trigonal SnCa$_2$Ba$_7$TeO$_{22}$ in P3, no. 143, missing O atom by ML-hybrid DFT (HSE06) (remark: further charges may be stable) -> (+1/0) defect level above the top of the valence band 0.9 eV
hexagonal Ti$_2$Pd(10$\bar{1}$1) slab in P6/mmm, no. 191 by ML-DFT (r2SCAN) -> E$_{vac}$ − E$_F$ 4.0 eV
Ag2VO4 in Fddd, (111) surface by ML-DFT (r2SCAN) -> surface energy 0.4 J m-2
orthorhombic IrTiSi in Pnma, no. 62, Ir–Si antisite pair, charge: 0 by ML-DFT (r2SCAN) -> site-exchange energy for two neighboring atoms 2.3 eV